None of the values below was calculated or measured; each is a machine-learned estimate of what the named method would yield. Some random noise has been added.

Within estimated r2SCAN, the segregation energy (dopant energy at the best interface site minus that inside the semiconductor) for the Ca5Ge3/Si(110) heterointerface hosting Co at an interstitial site (remark: an idealized interface) comes to -2.05 eV.
Estimated r2SCAN puts the segregation energy (energy change on moving the dopant from inside the semiconductor to its most stable interface site) for one Be atom in place of a host Si atom at the interface of NbSi2 on SiGe(001) (remark: an idealized interface) at -0.9 eV.
Turning to the Co interstitial at the interface of NbNi3 on Ge(111) (remark: an idealized interface), the estimated r2SCAN segregation energy (energy change on moving the dopant from inside the semiconductor to its most stable interface site) amounts to -1.52 eV.
The value we adopt for the estimated r2SCAN interfacial dopant segregation energy of an interface between MgPd and Si(111) containing one Be atom in place of a host Si atom (remark: an idealized interface) is -1.3 eV.
For reference, the estimated r2SCAN segregation energy per dopant atom for the Ga-on-Si substitution at the interface of Si(110) with an overlayer of ZrGa (remark: an idealized interface) is -1.1 eV.
Note on Pd at an interstitial site at the Si(001) face beneath a layer of amorphous Zn0.7Zr0.3O1.3 (remark: an idealized interface; a learned potential made the glass): interfacial segregation energy with estimated r2SCAN is about -1.17 eV.
Estimated r2SCAN | an extra Cl atom between lattice sites at an interface site in the W (bcc)/Si(111) stack (remark: an idealized interface) | segregation energy (final minus initial energy as the dopant leaves the semiconductor interior for the best interface site) | -2.0 eV
The estimated r2SCAN prediction for the interface segregation energy (lowest-energy interface site minus semiconductor bulk site) of Hf at an interstitial site at the interface of Si(001) with an overlayer of NbAl3 (remark: an idealized interface) is -2.54 eV.
The interfacial dopant segregation energy obtained with estimated r2SCAN for a single Pt interstitial sitting between the Ru2Si (Co2Si type) film and the Ge(110) surface (remark: an idealized interface) is -2.3 eV.
Estimated r2SCAN puts the interfacial segregation energy (energy at the preferred interface site, taking the semiconductor interior as zero) for Se on a host lattice site placed at the Y-on-Si(111) interface (remark: an idealized interface) at -5.0 eV.
For a system consisting of interstitial Zr in the interfacial region of Pt2Si/Si(110) (remark: an idealized interface), the estimated r2SCAN segregation energy (minimum dopant energy over interface sites minus its energy within the semiconductor) is -1.7 eV.
The predicted minimum segregation energy (interface minus semiconductor interior, at the most favourable site) for V3Si (A15) on SiGe(001) with a single Hf interstitial at the interface (remark: an idealized interface), using estimated r2SCAN, is about -2.7 eV.
